Output of a DFT surrogate for materials that may not exist (not simulated directly)

ML-r2SCAN run on YbCuW2O8 [P2/c] finished: estimated bandgap energy = 0.04 eV